crystal & symmetry & functional & vibrational free energy at 50 K [meV atom⁻¹] \\
\hline
Zr8S5 & R-3m & ML-DFT (r2SCAN) & 38.9 \\
GaInAlSe2O2 & P1 & ML-r²SCAN+rVV10 & 49.9 \\
NiCaSiO4 & Pnma & ML-DFT (r2SCAN) & 78.8 \\
Y3SeF7 & P3m1 & ML-r²SCAN+rVV10 & 45.7 \\
BiBa3O3Cl3 & Pnma & ML-DFT (r2SCAN) & 33.2 \\
LaCd2O5 & Pbam & ML-r²SCAN+U & 49.2 \\
MgBaH4 & Cmc2_1 & ML-DFT (r2SCAN) & 117.5 \\
Bi2In2TeS4 & P2_1/c & ML-r²SCAN+rVV10 & 25.1 \\
TaTlSrO5 & C2/c & ML-DFT (r2SCAN) & 56.3 \\
InCdPTe & R3m & ML-r²SCAN+rVV10 & 26.4 \\
Sr3P4O13 & P-1 & ML-DFT (r2SCAN) & 89.3 \\
ordered Sc3Sn0.5Ge0.5S2 & P-62m & ML-r²SCAN+rVV10 & 38.6 \\
MgCdCaP2O8F2 & P-1 & ML-r²SCAN+U & 81.2 \\
Pd3BiS4 & I-42m & ML-DFT (r2SCAN) & 35.4 \\
edgarbaileyite (Hg6Si2O7) & - & ML-DFT (r2SCAN) & 58.1 \\
ZrZnMgSe4 & I-4 & ML-r²SCAN+rVV10 & 28.3 \\